Machine-learning estimates, not calculations

ML-predicted r²SCAN+rVV10 run on Pm-3m Ca3BiN(100) on P213 OsSi(100) finished: work of interfacial separation = 2.48 J m-2
ML-predicted r²SCAN+rVV10 run on film of BaSe(100) [Fm-3m] on GaF3(10-14) [R-3c] finished: work of interfacial separation = 0.79 J m-2
ML-predicted r²SCAN+rVV10 run on film of Ta2C(10-10) [P-3m1] on ScGe(001) [Cmcm] finished: work of interfacial separation = 3.54 J m-2
ML-predicted r²SCAN+rVV10 run on film of TmNiSb(110) [F-43m] on PtS2(0001) [P-3m1] finished: work of interfacial separation = 1.37 J m-2